Formula & Symmetry & Functional & Hole effective mass m$_{h}$* [m0] \\
\hline
Sr2SbCl & R-3m & ML-r2SCAN+rVV10 & 1.01 \\